Machine-learning estimates, not calculations

Compound	Space group	System	Theory	Remark	Result
AlAs	F-43m	W interstitial carrying total charge 0, zinc-blende	estimated HSE06	-	kinetic barrier to long-range diffusion 1.67 eV
wurtzite BeO	-	complex of substitutional F on the O sublattice and interstitial Cu	surrogate HSE06	-	binding energy (positive if they attract) (F_O(+1) + Cu_i(+1) → F_O–Cu_i(+2)) -0.59 eV
MgO	Fm-3m	complex of a single Nb atom replacing Mg and Ti substituting for Mg at nearest-neighbour separation	surrogate HSE06	shallow levels aren't counted	+3/+2 thermodynamic level (from VBM) 3.31 eV
bixbyite Sc2O3	-	interstitially diffusing Pd [0]	ML-r2SCAN	-	migration barrier 0.97 eV
c-Si	-	interstitial Ni in the first coordination shell of an extra Co atom between lattice sites	ML-HSE06	-	binding energy (positive if they attract) (Co_i(+1) + Ni_i(0) → Co_i–Ni_i(+1)) 0.11 eV
monoclinic HfO2	-	complex of substitutional Fe on the Hf site and S on the O sublattice at nearest-neighbour separation	surrogate HSE06	-	charge-conserving binding energy for Fe_Hf(-1) + S_O(+4) → Fe_Hf–S_O(+3) 2.29 eV
zinc-blende GaSb	-	one Zr atom in place of a host Ga atom in the first coordination shell of P on the Ga sublattice	estimated HSE06	-	charge-conserving binding energy for P_Ga(+2) + Zr_Ga(+1) → P_Ga–Zr_Ga(+3) -0.36 eV
zinc-blende GaAs	-	Fe at a site normally held by Ga directly beside C substituting for As	ML-HSE06	shallow levels aren't counted	0/-1 charge-state transition energy above the VBM 0.04 eV
monoclinic Ga2O3	-	interstitial H next to interstitial Ni	ML-HSE06	shallow levels aren't counted	+3/+2 charge-state transition energy above the VBM 2.14 eV
alpha-quartz SiO2	-	Ba substituting for Si as a nearest neighbour of the N_O substitutional defect	ML-predicted HSE06	shallow levels aren't counted	transition level above valence band (+1/0) 1.9 eV
monoclinic ZrO2	-	single Sn atom replacing Zr in the first coordination shell of a single O atom replacing Zr	ML-predicted HSE06	shallow levels aren't counted	energy of the 0/-1 transition above the valence band top 3.27 eV
2H-WSe2	-	Be_i-F_i complex	ML-HSE06	-	binding energy (Fermi level at the conduction band's bottom) 0.37 eV
HfZrO4	Pc	Re_Hf substitutional defect and substitutional Sc on the Hf site on neighbouring sites, an ordered alloy	ML-predicted HSE06	-	binding energy for Re_Hf(-1) + Sc_Hf(-1) → Re_Hf–Sc_Hf(-2) -0.09 eV
TaC	-	vacancy-mediated Ge_Ta (V_Ta partner), rock-salt	ML-r2SCAN	-	migration barrier 4.33 eV
wurtzite GaN	P63mc	Ta on the Ga site next to an extra, interstitial Fe atom	estimated HSE06	-	binding energy of the complex formed via Ta_Ga(+1) + Fe_i(0) → Ta_Ga–Fe_i(+1) 0.55 eV
LaAlO3	R-3c	interstitial Co atom in charge state +3, rhombohedral	surrogate HSE06	-	diffusion barrier 2.53 eV
CaF2	-	mobile interstitial Sb in charge state -1, fluorite-type	estimated r2SCAN	-	migration barrier 0.7 eV
hexagonal La2O3	-	Sr replacing a La atom next to W replacing a La atom	ML-HSE06	shallow levels aren't counted	charge transition level (+2/+1) below the conduction band minimum 2.44 eV
3C-SiC	-	vacancy-mediated Cd_Si (V_Si partner) [+2]	estimated r2SCAN	-	energy barrier for diffusion (excluding formation) 5.12 eV
h-BN	P63/mmc	B on N's site next to In on B's site	ML-predicted HSE06	-	energy lowering upon pairing, B_N(+1) + In_B(0) → B_N–In_B(+1) 2.46 eV
CuAu-I ordered InGaAs2	P-4m2	Cl at a site normally held by As next to Zr substituting for Ga, an ordered alloy	surrogate HSE06	-	charge-conserving binding energy for Cl_As(0) + Zr_Ga(+1) → Cl_As–Zr_Ga(+1) 0.48 eV
zinc-blende SiGe	F-43m	B substituting for Si next to a Cr_i interstitial, an ordered alloy	estimated HSE06	-	binding energy associated with B_Si(-1) + Cr_i(+2) → B_Si–Cr_i(+1) 0.87 eV
InP	-	interstitial vanadium diffusion, q = +2	surrogate r²SCAN	-	migration barrier 1.4 eV
hafnon, HfSiO4	-	+2 state of diffusing Mn interstitials	estimated r2SCAN	-	hopping barrier for long-range diffusion 0.37 eV
Si2N2O	Cmc21	Cd substituting for Si and one C atom in place of a host O atom on neighbouring sites	ML-HSE06	-	binding energy of the neutral pair 2.55 eV
rutile GeO2	-	extra Cl atom between lattice sites adjacent to one Ge atom in an interstitial position	ML-estimated HSE06	-	neutral binding energy 2.93 eV
rutile SnO2	-	one As atom in place of a host Sn atom paired with the Si-on-Sn substitution at nearest-neighbour distance	estimated HSE06	shallow levels aren't counted	+1/-1 charge-state transition energy above the VBM 2.78 eV
α-Al2O3	-	complex of lanthanum at an aluminum site and an extra, interstitial chlorine atom	ML-predicted HSE06	shallow levels aren't counted	thermodynamic charge transition level (+2/+1) from the valence band 0.59 eV
diamond	-	As_C-F_i complex	estimated HSE06	-	binding energy (positive if they attract) (Fermi level at the conduction band's bottom) 0.68 eV
CdTe	-	diffusing La interstitials, q = +3, zinc-blende	ML-estimated r2SCAN	-	kinetic barrier to long-range diffusion 1.24 eV
YOF	R-3m	-1 state of Br interstitial, rhombohedral	ML-r2SCAN	-	rate-limiting migration barrier 1.49 eV
Ge	Fd-3m	vanadium migration by the vacancy mechanism, diamond-cubic, on Ge's site, paired with a vacancy of Ge, charge -2	ML-estimated r2SCAN	-	migration barrier 1.14 eV